Crystal, Symmetry, Method, Result
Cu2Ag5Sn2, P1, ML-r2SCAN, smallest intraband plasma frequency 5.19 eV
HfCO₄, #4, ML-r²SCAN+U and HSE06, sub-bandgap reflectance 0.084
MnPdRuSi, #216, ML-r2SCAN, reflectance at a wavelength of 633 nm 48.4 %
BaCaLa₄Cu₁₈, #160, ML-r2SCAN, cohesive energy of the solid 3.86 eV per atom
ScPaTe4, C2/m, ML-r²SCAN+rVV10 shifted to the HSE06 gap, photon energy hν at the 1 per micron onset of direct absorption 1.61 eV
BaSrB₄Pt₂O₁₂, #2, ML-r2SCAN, Fröhlich coupling constant α for electrons 4.5
Ba₃TiSi₂P₆, #9, ML-r²SCANh, predicted band gap including spin-orbit coupling 1.31 eV
Al5Ga3O, I4/mcm, ML-r2SCAN, second-order elastic constant C44 32.6 GPa